Estimates for ideal, clean interfaces

ML-estimated r²SCAN+rVV10 run on TbHg (111) with a Ti3O (0001) overlayer finished: separation work = 3.21 J m⁻²
ML-estimated r²SCAN+rVV10 run on Rh(111) on SnO2(101) (rutile structure) (remark: this method failed a lab check: a work of adhesion's change between two substrates) finished: ideal work of separation (W_sep) = 2.02 J m⁻²